We used a machine-learned model to estimate what the named method would give for every value below; these are not calculations or measurements. Some random noise has been added.

The ML-estimated HSE06 number for the binding energy for neutral pair from neutral constituents (isolated defects minus complex) of W on Si's site next to interstitial Ta in zinc-blende SiGe (F-43m, an ordered alloy) is about 2.4 eV.
At the ML-estimated HSE06 level, the binding energy (positive if they attract) (between neutral defects) for a Pd_Ge-Co_i pair in Ge is 1.9 eV.
Modelling the Co(Si)–O(i) pair in diamond cubic Si with ML-estimated HSE06, one finds that the binding energy (positive if they attract) (between neutral defects) is 0.6 eV.
Based on ML-estimated HSE06, the interstitial detachment energy (cost of moving the added interstitial far from the cluster, all species neutral) for a vacancy decorated with one P on adjacent substitutional sites in diamond cubic Si (Fd-3m) with the vanadium interstitial attached is estimated at 3.3 eV.
At the ML-estimated HSE06 level, the binding energy (isolated defects minus complex) for neutral pair from neutral constituents for a nearest-neighbor Na_Ge–N_i pair in zinc-blende Si0.5Ge0.5 (an ordered alloy) is 2.7 eV.
System: a vacant site bordered by two Mg in substitutional positions in diamond cubic Si (Fd-3m) after capturing the Mn_i defect; functional: ML-estimated HSE06; capture energy (drop in energy on adding one neutral interstitial to the neutral cluster): 2.0 eV.
